Machine-learning estimates, not calculations

The complex formed by Al replacing C and interstitial N (Al$_{C}$–N$_{i}$) in 4H-silicon carbide was studied in ML-predicted HSE (remark: shallow levels aren't counted), where its transition level ε(1+/0) measured from the VBM equals 1.25 eV.
Re$_{i}$ migration in tetragonal zirconia (q = +3) was studied in estimated r²SCAN, where its migration barrier equals 2.23 eV.
Within ML-estimated HSE, the complex formed by interstitial F and interstitial Fe (F$_{i}$–Fe$_{i}$) in diamond cubic silicon is found to have a binding energy of the complex for F$_{i}^{1+}$ + Fe$_{i}^{1+}$ → (F$_{i}$–Fe$_{i}$)$^{2+}$ (positive if bound) of -0.18 eV.
The complex formed by Zn replacing Al and Zr replacing Al (Zn$_{Al}$–Zr$_{Al}$) in wurtzite aluminum nitride (P6$_{3}$mc, No. 186) was studied in ML-estimated HSE, where its binding energy of the complex for Zn$_{Al}^{1-}$ + Zr$_{Al}^{0}$ → (Zn$_{Al}$–Zr$_{Al}$)$^{1-}$ (positive if bound) equals 0.18 eV.
Br on O's site next to Mg on Ga's site in beta-Ga2O3 (C2/m) was studied in ML-estimated HSE, where its binding energy of the complex for Br$_{O}^{1+}$ + Mg$_{Ga}^{1-}$ → (Br$_{O}$–Mg$_{Ga}$)$^{0}$ (positive if bound) equals 0.61 eV.
Re on Zn's site next to Sn on Zn's site in wurtzite ZnO (P63mc) was studied in ML-estimated HSE (remark: shallow levels aren't counted), where its transition level ε(5+/4+) measured down from the CBM equals 1.96 eV.
Within estimated HSE, the complex formed by Se replacing O and interstitial Ni (Se$_{O}$–Ni$_{i}$) in monoclinic hafnium oxide is found to have a binding energy of the complex for Se$_{O}^{0}$ + Ni$_{i}^{2-}$ → (Se$_{O}$–Ni$_{i}$)$^{2-}$ (positive if bound) of 0.87 eV.
Within estimated HSE, the complex formed by Ge replacing Ga and Sr replacing Ga (Ge$_{Ga}$–Sr$_{Ga}$) in hexagonal gallium nitride (remark: shallow levels aren't counted) is found to have a transition level ε(1+/0) measured from the VBM of 0.36 eV.
The complex formed by Y replacing Si and interstitial Li (Y$_{Si}$–Li$_{i}$) in α-quartz silica (P3$_{2}$21, No. 154) was studied in surrogate HSE, where its binding energy of the complex for Y$_{Si}^{1-}$ + Li$_{i}^{1-}$ → (Y$_{Si}$–Li$_{i}$)$^{2-}$ (positive if bound) equals 0.16 eV.
The complex formed by the O vacancy and interstitial Li (V$_{O}$–Li$_{i}$) in corundum (alumina) was studied in surrogate HSE, where its binding energy of the complex for V$_{O}^{2+}$ + Li$_{i}^{1+}$ → (V$_{O}$–Li$_{i}$)$^{3+}$ (positive if bound) equals -0.47 eV.